| compound | symmetry | functional | formation energy from the elements [eV atom⁻¹] |
|---|---|---|---|
| Ta3Se4S2 | P3m1 | ML-r2SCAN+rVV10 | -1.01 |
| ZnSn10HgTe2 | P4/nmm | ML-r2SCAN | -0.01 |
| BiMnO2F | Cc | ML-r2SCAN+rVV10 | -1.93 |
| CaY2Si4N2O9 | P-42m | ML-r2SCAN | -2.99 |